monoclinic Bi2 Mg2 O5 [P2$_1$/m, no. 11], bismuth-site vacancy
functional: ML-r2SCAN with HSE06 band edges
remark: further charges may be stable
ε(+/0) − E$_v$: 0.92 eV

hexagonal ordered W$_{0.5}$Mo$_{0.5}$TeSe [P-6m2, no. 187], rhenium-on-tungsten substitution
functional: ML-r2SCAN+rVV10 with HSE06 band edges
remark: further charges may be stable
ε(+/0) − E$_v$: 0.92 eV

orthorhombic Ga1 O5 Sc1 Sr2 [Ima2, no. 46], nickel-on-scandium substitution
functional: ML-r2SCAN with HSE06 band edges
remark: further charges may be stable
ε(+/0) − E$_v$: 0.82 eV

orthorhombic Ca1 Si1 Sr1 [Pnma, no. 62], lanthanum-on-strontium substitution
functional: ML-HSE06
remark: further charges may be stable
ε(+/0) − E$_v$: 0.85 eV

hexagonal As1 Ra1 Rb1 [P6$_3$/mmc, no. 194], native arsenic interstitial
functional: ML-HSE06
remark: further charges may be stable
ε(+/0) − E$_v$: 0.36 eV

monoclinic Lu1 O4 Y1 [Cm, no. 8], nitrogen-on-oxygen substitution
functional: ML-r2SCAN with HSE06 band edges
remark: further charges may be stable
ε(+/0) − E$_v$: 2.09 eV

CuAlO2 [R-3m], Co on Al's site
functional: ML-DD-RSH-CAM
remark: further charges may be stable
ε(+/0) − E$_v$: 0.02 eV

polar orthorhombic zirconia, fluorine-on-oxygen substitution
functional: ML-r2SCAN with HSE06 band edges
remark: further charges may be stable
ε(+/0) − E$_v$: 5.00 eV

monoclinic ordered Ba$_{0.5}$Sr$_{1.5}$Ge [P2$_1$/m, no. 11], cobalt-on-barium substitution
functional: ML-r2SCAN with HSE06 band edges
remark: further charges may be stable
ε(+/0) − E$_v$: 0.14 eV

trigonal Ag2 Mg1 Nb2 O8 Sr1 [P-3, no. 147], holmium-on-silver substitution
functional: ML-r2SCAN with HSE06 band edges
remark: further charges may be stable; 4f levels left out
ε(+/0) − E$_v$: 3.71 eV

Ba2MgAs2 [Cmc21], La on Ba's site
functional: ML-HSE06
remark: further charges may be stable
ε(+/0) − E$_v$: 1.48 eV

monoclinic Co1 In1 Se3 Ti1 [P2$_1$/m, no. 11], native indium interstitial
functional: ML-r2SCAN+rVV10 with HSE06 band edges
remark: further charges may be stable
ε(+/0) − E$_v$: 0.78 eV